Estimates, from a fitted model

Columns: ML-estimated highest optical mode frequency [cm⁻¹]; ML-estimated coefficient of thermal conductivity [W/(m K)]; ML-estimated CTE [10⁻⁶/K]; ML-estimated formation enthalpy [eV/atom]; ML-estimated modulus of elasticity [GPa]
K2MnP2Br2O6, 1135 1.17 21.7 -2.33 39.1
SmCuB9P3O26, 1626 4.52 9.5 -2.59 87
Tb2In9Sb3P8, 325 2.36 7.1 -0.46 70
MnS6Tb2Zn, 384 1.24 11.9 -1.65 84
Si2H2S3 (space group R-3, No. 148), 2088 3.88 19.9 -0.49 19.4
MnPt2Se3, 236 3.06 10.1 -0.48 67
Rb2Hf0.992Re0.008Cl6, 323 0.83 34.3 -2.27 18.9
VFeWO7, 1012 2.44 2.4 -2.09 84